Machine-learning estimates, not calculations

Calculations on Li₂O(110) with a CoAl(110) overlayer with surrogate r2SCAN+rVV10 (remark: this method failed a lab check: a work of adhesion's change between two substrates) yield a reversible work per unit area to separate the interface into two free surfaces of 1.3 J m-2.

Calculations on face-centered cubic Pt(111) deposited on perovskite Ti₃AlN(100) with surrogate r2SCAN+rVV10 yield a work per unit area to separate the interface into two free surfaces of 5.08 J m-2.

Calculations on cubic KHgF₃(110) deposited on orthorhombic GdScO₃(001) with surrogate r2SCAN+rVV10 yield a work per unit area to separate the interface into two free surfaces of 2.31 J m-2.

With surrogate r2SCAN+rVV10, we obtain for hexagonal LiPd(101̄0) deposited on orthorhombic PtSi(011) a work per unit area to separate the interface into two free surfaces of 2.98 J m-2.

Calculations on P4/mmm MnIr(110) on Cc Cu2GeSe3(010) with surrogate r2SCAN+rVV10 (remark: this method failed a lab check: work of separation) yield a work per unit area to separate the interface into two free surfaces of 2.51 J m-2.

Calculations on orthorhombic V₃B₄(001) deposited on orthorhombic SrSi₆N₈(100) with surrogate r2SCAN+rVV10 (remark: this method failed a lab check: work of separation) yield a work per unit area to separate the interface into two free surfaces of 2.9 J m-2.

Calculations on Cmcm CaAg(111) on Pbcn W2C(111) with surrogate r2SCAN+rVV10 yield a work per unit area to separate the interface into two free surfaces of 2.56 J m-2.

With surrogate r2SCAN+rVV10, we obtain for CrB-type NiB(110) deposited on tetragonal YB₄(100) a work per unit area to separate the interface into two free surfaces of 3.31 J m-2.

With surrogate r2SCAN+rVV10, we obtain for Im-3m Mo(100) on F-43m BeTe(110) (remark: this method failed a lab check: work of separation) a work per unit area to separate the interface into two free surfaces of 2.28 J m-2.

Calculations on cubic NbC(100) deposited on monoclinic Ni₃Sn₄(201̄) with surrogate r2SCAN+rVV10 yield a work per unit area to separate the interface into two free surfaces of 1.67 J m-2.

Calculations on tetragonal SrGa₄(101) deposited on TaN(112̄0) (P6̄2m) with surrogate r2SCAN+rVV10 yield a work per unit area to separate the interface into two free surfaces of 1.46 J m-2.

Calculations on P2/c LuTaO4(010) on I41/a CaWO4(112) with surrogate r2SCAN+rVV10 yield a work per unit area to separate the interface into two free surfaces of 1.11 J m-2.

Calculations on hexagonal MnBi(101̄0) deposited on cubic FeRh(111) with surrogate r2SCAN+rVV10 yield a work per unit area to separate the interface into two free surfaces of 2.37 J m-2.

With surrogate r2SCAN+rVV10, we obtain for I4/mcm TiSb2(101) on Fm-3m PrH2(110) a work per unit area to separate the interface into two free surfaces of 1.49 J m-2.

With surrogate r2SCAN+rVV10, we obtain for cubic TaIr₃(110) deposited on hexagonal MnAs(101̄0) a work per unit area to separate the interface into two free surfaces of 3.75 J m-2.

With surrogate r2SCAN+rVV10, we obtain for orthorhombic PdP₂O₆(210) deposited on cubic SrCl₂(111) a work per unit area to separate the interface into two free surfaces of 1.04 J m-2.